# Neural-network predictions for possibly hypothetical materials

CdIn4P4Se (R3m, No. 160), substitutional nitrogen on the selenium site (N_Se) by ML-HSE06 (remark: further charges may be stable) -> transition level above valence band (0/-1) 0.0 eV
MgMoO4 (magnesium molybdate) (P2/c, No. 13), substitutional lithium on the magnesium site (Li_Mg) by ML-r2SCAN with HSE06 band edges (remark: further charges may be stable) -> transition level above valence band (0/-1) 1.0 eV
KAsS2 (R-3), temperature: 300 by ML-r2SCAN+rVV10 -> mean lattice thermal conductivity with one isotope of each element at 300 K by the Boltzmann equation in r2SCAN 0.8 W/(m K)
scandium niobium carbide ScNb3C4 (C2/m, No. 12), (001) slab by ML-PBEsol -> work function 2.8 eV
niobium iron palladium oxide Nb3FePd2O12 (P-1, No. 2) by ML-r²SCAN -> hole mass 9 m_e
MgMnSi2O6 (Fdd2, No. 43) by ML-r2SCAN+U -> hole mass 20 m_e
silver mercury vanadium oxide Ag3HgVO4 (R3m, No. 160), (11-20) slab by ML-RPBE -> adsorption energy of CO by RPBE -0.3 eV
junction between LaxY1−xScO3 (x = 0.5) and lanthanum scandate, pseudomorphic on NaTaO3(001) by an ML model of a dielectric-dependent hybrid + SOC (remark: this method failed a lab check) -> electron barrier from the first layer into the second -0.2 eV